Values estimated by a neural network for real and hypothetical materials.

Fm-3m HoTe(100)/Pnma BaSi2O5(100) junction
functional: ML-r2SCAN+rVV10
minimum distance across the interface d_min: 2.41 Å

Fm-3m SrF2(111)/C2/c LuNbO4(22-1) junction
functional: ML-r2SCAN+rVV10
minimum distance across the interface d_min: 2.19 Å